Rough figures, taken from calculations and perturbed at random

Formula; Space group; System; Method; Remark; Result
2H-tungsten disulfide; P63/mmc; Re(W)–V(W) complex; approximate HSE06; "Re_W–v_W(-3) may not be converged; the donor level of Re_W is probably too deep; v_W(-3) may not be converged"; binding energy (positive if they attract) (Re_W(0) + v_W(-3) → Re_W–v_W(-3)) 1.11 eV
α-quartz SiO2; P3221; P on Si's site next to S on O's site; approximate HSE06; "S_O(+2) may not be converged; the host may rearrange around S_O(+2)"; binding energy (positive if they attract) (Fermi level at the valence band's top) -1.77 eV
monoclinic zirconium dioxide; -; Ti(Zr)–Y(Zr) complex; approximate HSE06; -; binding energy (positive if they attract) (between neutral defects) 0.44 eV
CuAu-I ordered In0.5Ga0.5As; P-4m2; Zn(Ga)–V(As) complex, an ordered alloy; approximate HSE06; -; binding energy (positive if they attract) (Zn_Ga(-1) + v_As(+1) + 2 h⁺ → Zn_Ga–v_As(+2)) 0.75 eV